Surrogate-model predictions

| Crystal | Symmetry | Case | Functional | Remark | Result |
|---|---|---|---|---|---|
| ferroelectric orthorhombic HfO2 | - | phosphorus substituting for hafnium beside a carbon atom occupying an oxygen site | ML-estimated HSE06 | shallow levels aren't counted | energy of the +3/-1 transition below the conduction band bottom 2.94 eV |
| Cu2O | Pn-3m | interstitially diffusing Co, q = +1, cuprite | ML-predicted r2SCAN | - | diffusion barrier 0.44 eV |
| β-Ga2O3 | - | nearest-neighbour configuration of the Y-on-Ga substitution and N substituting for O | ML-predicted HSE06 | shallow levels aren't counted | thermodynamic +1/0 level above the valence band 1.77 eV |
| wurtzite AlN | P63mc | complex of Mo substituting for Al and a K atom at an interstitial site | surrogate HSE06 | shallow levels aren't counted | transition level above valence band (-1/-2) 5.52 eV |
| silicon | - | Au on Si's site next to interstitial Co | surrogate HSE06 | shallow levels aren't counted | energy of the 0/-1 transition above the valence band top 0.76 eV |
| HfZrO4 | Pc | Cu_Hf-Be_i complex, an ordered alloy | ML-predicted HSE06 | - | energy released by the reaction Cu_Hf(-3) + Be_i(+2) → Cu_Hf–Be_i(-1) 2.35 eV |
| fluorite-type CoSi2 | - | Fe_Co bound to a nearest-neighbour Co vacancy | ML-estimated r2SCAN | - | energy barrier for diffusion (excluding formation) 2.62 eV |
| monoclinic ZrO2 | - | substitutional Si on the O sublattice paired with a Ti_Zr substitution | ML-HSE06 | - | Fermi-level-dependent binding energy at the host's own trapped hole's level 0.8 eV |